Machine-learning estimates, not calculations

crystal  space group  system  functional  remark  result
α-quartz SiO2  P3221  interstitial F next to interstitial Li  ML-HSE  -  pairing energy (positive = bound) for (F$_{i}$–Li$_{i}$)$^{•}$ from F$_{i}^{×}$ + Li$_{i}^{•}$ 0.21 eV
Si  -  nearest-neighbor Fe$_{i}$–Zn$_{Si}$ pair  ML-HSE  shallow levels aren't counted  acceptor level (0/-) above E$_v$ 0.63 eV
GaInO$_4$Zn  P2/m  nearest-neighbor H$_{i}$–B$_{Ga}$ pair, ordered alloy  ML-predicted HSE  -  pairing energy (positive = bound) for neutral defects 0.58 eV
orthorhombic N$_2$OSi$_2$  Cmc2$_1$  interstitial Al (Al$_{i}$) diffusion, q=0  estimated r²SCAN  -  migration barrier 0.93 eV
ZrN  Fm-3m  Ga migration by the vacancy mechanism, rock-salt, on N's site, paired with a vacancy of N  ML-r²SCAN  -  migration barrier 3.66 eV
hexagonal La$_2$O$_3$  P$\bar{3}$m1  nearest-neighbor Cr$_{i}$–Si$_{La}$ pair  surrogate HSE  -  pairing energy (positive = bound) for (Si$_{La}$–Cr$_{i}$)$^{•••••••}$ from Si$_{La}^{•}$ + Cr$_{i}^{••••••}$ 0.71 eV
MgO  -  nearest-neighbor Nb$_{Mg}$–F$_{O}$ pair  surrogate HSE  -  pairing energy (positive = bound) for (F$_{O}$–Nb$_{Mg}$)$^{••••}$ from F$_{O}^{•}$ + Nb$_{Mg}^{•••}$ -1.53 eV
tetragonal rutile O$_2$Sn  -  nearest-neighbor Mg$_{Sn}$–Hf$_{Sn}$ pair  ML-estimated HSE  -  pairing energy (positive = bound) for (Hf$_{Sn}$–Mg$_{Sn}$)′′ from Hf$_{Sn}^{×}$ + Mg$_{Sn}$′′ 0.25 eV
OZn  -  nearest-neighbor Zn$_{i}$–Cu$_{i}$ pair  ML-predicted HSE  shallow levels aren't counted  transition level (3+/+) above E$_v$ 2.25 eV
AlN  -  nearest-neighbor V$_{Al}$–La$_{Al}$ pair  estimated HSE  shallow levels aren't counted  double acceptor level (-/2-) above E$_v$ 2.53 eV
GaSb  F-43m  vanadium migration by the interstitial mechanism, zinc-blende, charge +1  ML-estimated HSE  -  migration barrier 0.97 eV
ordered Hf$_{0.5}$Zr$_{0.5}$O$_2$  Pc  nearest-neighbor F$_{i}$–S$_{O}$ pair, ordered alloy  estimated HSE  shallow levels aren't counted  transition level (5+/3+) above E$_v$ 1.29 eV